Q: What does ML-r²SCAN give for hexagonal La2CuGa3 intermetallic (P-6m2)?
A: The plasma frequency is 3.07 eV.

Q: What does ML-r²SCAN give for the (103) facet of tetragonal SmCr4Al8 intermetallic (I4/mmm)?
A: The adsorption energy of H by r2SCAN is -0.65 eV.

Task: estimate the ML-r²SCAN+rVV10 with HSE06 band edges result for I4/mcm Zr2Si(101) on Fm-3m CaO(100) (remark: this method failed a lab check).
Answer: electron barrier 1.26 eV

Task: estimate the ML-r²SCAN result for the (001) facet of tetragonal LaAuPtGa2 intermetallic (P4/nmm).
Answer: surface energy 1.25 J/m2

Task: estimate the ML-r²SCAN+rVV10 result for a film of Al3Sc (111) on NaTaO3 (001) (remark: this method failed a lab check).
Answer: work of separation 1.22 J/m²

Q: What does ML-HSE06 + SOC give for the In0.625Al0.375As0.75Sb0.25–In0.3125Ga0.6875As0.4375Sb0.5625 heterointerface on GaSb(110) (remark: this method failed a lab check)?
A: The hole barrier from the first layer into the second is -0.35 eV.

Task: estimate the ML-r²SCAN+rVV10 result for Cs4LiScPoCl12 (C2/c) (at 300 K).
Answer: isotopically pure lattice thermal conductivity 0.42 W/(m K)

Task: estimate the ML-RPBE result for the (31-2) facet of monoclinic Pd4La3 intermetallic (C2/c).
Answer: surface energy 0.72 J/m2

Q: What does ML-r²SCAN+rVV10 give for a film of Ru (0001) on Ca-ended CaTiO3 (010) (remark: this method failed a lab check)?
A: The work of separation is 1.14 J/m².

Q: What does ML-RPBE give for a (001)-oriented orthorhombic OB surface (Pnma)?
A: The adsorption energy of OH by RPBE is 0.40 eV.

Task: estimate the ML-r²SCAN+rVV10 result for melt-quenched amorphous Si25.5Al10.9O55.9N7.6 (remark: a learned potential made the glass).
Answer: formation energy -2.74 eV/atom

Task: estimate the ML-r²SCAN result for monoclinic KInCr2O8 (potassium indium chromium oxide) (C2/m).
Answer: electron effective mass 3.2 m_e

Q: What does ML-r²SCAN+rVV10 give for the (001) facet of monoclinic NiRh2Se4 (nickel rhodium selenide) (C2/m)?
A: The surface energy is 0.72 J/m2.

Task: estimate the ML-r²SCAN result for crystalline MoOs on amorphous ZrO2 (remark: a learned potential made the glass; this method failed a lab check).
Answer: effective work function 4.21 eV

Task: estimate the ML-r²SCAN result for a neutral La vacancy in La2Sc16Ag (R3m) (La-rich).
Answer: formation energy 2.00 eV

Q: What does ML-r²SCAN give for Y2MgIr3Sb4 (P-4m2)?
A: The estimated band gap is 0.00 eV.

Q: What does ML-r²SCAN give for V3Si on β-Ga2O3 (001)?
A: The interface energy is 0.16 J/m².

Q: What does ML-r²SCAN+rVV10 give for monoclinic Tl3La3ZrS8 (thallium lanthanum zirconium sulfide) (C2/c)?
A: The estimated band gap is 1.66 eV.

Q: What does ML-r²SCAN+rVV10 give for the cubic SrTe (100)/orthorhombic BaSiO3 (001) interface (remark: this method failed a lab check)?
A: The work of separation is 0.54 J/m².

Q: What does ML-r²SCAN+rVV10 give for the (001) facet of tetragonal HgCd3Te4 (mercury cadmium telluride) (P-4m2) (from the bulk band edges)?
A: The ionization potential is 5.25 eV.

Q: What does an ML model of a dielectric-dependent hybrid + SOC give for the β-(In0.125Ga0.875)2O3–β-AlIn0.25Ga0.75O3 heterointerface on β-Ga2O3(010) (remark: this method failed a lab check)?
A: The hole barrier from the first layer into the second is 0.04 eV.

Q: What does ML-r²SCAN give for orthorhombic Cs2SnP2 (cesium tin phosphide) (Ibam)?
A: The static dielectric constant is 10.7.

Q: What does ML-r²SCAN+rVV10 with HSE06 band edges give for the TaC (100)/ML SnS2 junction (remark: this method failed a lab check)?
A: The electron barrier is 0.14 eV.

Task: estimate the ML-r²SCAN result for tetragonal Sr2MnW4As3 (strontium manganese tungsten arsenide) (P-4m2).
Answer: estimated band gap 0.00 eV